# Neural-network predictions for known or invented materials (not calculations)

Formula, Method, Remark, Electron barrier [eV]
monolayer GaTe on Ta(110), ML-r2SCAN+rVV10 with HSE06 band edges, this method failed a lab check, 0.71
lead (100) contact to single-layer MoSSe (S side down), ML-r2SCAN+rVV10 with HSE06 band edges, this method failed a lab check, 0.27
rhodium (110) contact to single-layer tin disulfide, ML-r2SCAN+rVV10 with HSE06 band edges, this method failed a lab check, 0.61
ruthenium (10-11) contact to single-layer phosphorene, ML-r2SCAN+rVV10 with HSE06 band edges, this method failed a lab check, 0.55
monolayer WSi2N4 on TiTe2, ML-r2SCAN+rVV10 with HSE06 band edges, this method failed a lab check, 2.00
rhenium (0001) contact to single-layer antimonene, ML-r2SCAN+rVV10 with HSE06 band edges, this method failed a lab check, 0.76
monolayer ZrNCl on PtTe, ML-r2SCAN+rVV10 with HSE06 band edges, this method failed a lab check, 0.29
nickel (111) contact to single-layer titanium trisulfide, ML-r2SCAN+rVV10 with HSE06 band edges, this method failed a lab check, 0.19
zirconium (0001) contact to single-layer WSSe (S side down), ML-r2SCAN+rVV10 with HSE06 band edges, this method failed a lab check, 0.70
dicalcium nitride contact to single-layer tin selenide, ML-r2SCAN+rVV10 with HSE06 band edges, this method failed a lab check, 0.65
PtTe contact to single-layer palladium disulfide, ML-r2SCAN+rVV10 with HSE06 band edges, this method failed a lab check, 0.83
copper (111) contact to single-layer WSSe (S side down), ML-r2SCAN+rVV10 with HSE06 band edges, this method failed a lab check, 0.43
copper (111) contact to single-layer germanium selenide, ML-r2SCAN+rVV10 with HSE06 band edges, this method failed a lab check, 0.93
monolayer HfSe2 on TiC(100), ML-r2SCAN+rVV10 with HSE06 band edges, this method failed a lab check, 0.24
vanadium nitride (100) contact to single-layer hafnium disulfide, ML-r2SCAN+rVV10 with HSE06 band edges, this method failed a lab check, 0.26
monolayer HfS2 on Ni(100), ML-r2SCAN+rVV10 with HSE06 band edges, this method failed a lab check, 0.43